Machine-learning estimates, not calculations

Q: What does ML-predicted HSE give for Sb on Si's site next to interstitial Na in diamond cubic Si (Fd-3m)?
A: The binding energy Eb for Sb_Si^+ + Na_i^+ + 2 e⁻ ⇌ (Sb_Si–Na_i)^0 (energy cost of separating the pair) is -0.05 eV.